Surrogate-model predictions

Q: What does ML-estimated HSE06 hybrid DFT give for the complex formed by a Cd substitutional on Ga and an Y substitutional on Ga in zinc-blende gallium(III) phosphide?
A: The binding energy Eb (isolated defects minus complex) for neutral defects is 0.11 eV.

Task: estimate the estimated HSE06 hybrid DFT result for interstitial Fe next to interstitial Mn in 2H-WS2 (space group P63/mmc).
Answer: binding energy Eb (isolated defects minus complex) for Fe_i• + Mn_i• → (Fe_i-Mn_i)•• -0.01 eV

Task: estimate the ML-estimated HSE06 hybrid DFT result for Ca on Hf's site next to Mg on Zr's site in HfZrO4 (space group Pc) (an ordered alloy).
Answer: binding energy Eb (isolated defects minus complex) for Ca_Hf× + Mg_Zr× → (Ca_Hf-Mg_Zr)× 1.3 eV

Q: What does ML-predicted HSE06 hybrid DFT give for Y on Hf's site next to interstitial N in monoclinic HfO2 (space group P21/c)?
A: The binding energy Eb (isolated defects minus complex) for Y_Hf× + N_i••• → (Y_Hf-N_i)••• is 0.71 eV.

Q: What does surrogate HSE06 hybrid DFT give for the complex formed by a Lu substitutional on Cu and an Y substitutional on Cu in copper(I) oxide (space group #224)?
A: The binding energy Eb (isolated defects minus complex) for Lu_Cu• + Y_Cu× → (Lu_Cu-Y_Cu)• is 0.46 eV.

Task: estimate the surrogate HSE06 hybrid DFT result for the complex formed by a Be substitutional on Ga and a Cd substitutional on Ga in beta-gallium(III) oxide (space group #12).
Answer: binding energy Eb (isolated defects minus complex) for Be_Ga′ + Cd_Ga′ → (Be_Ga-Cd_Ga)′′ -0.27 eV

Q: What does ML-predicted HSE06 hybrid DFT give for the complex formed by a Br substitutional on O and a Na interstitial defect in A-lanthana?
A: The binding energy Eb (isolated defects minus complex) for Br_O••• + Na_i• → (Br_O-Na_i)•••• is -0.19 eV.

Task: estimate the ML-predicted HSE06 hybrid DFT result for Pt on Si's site next to interstitial Cu in 4H-SiC (space group P63mc).
Answer: binding energy Eb (isolated defects minus complex) for Pt_Si′′ + Cu_i• → (Pt_Si-Cu_i)′ 1.83 eV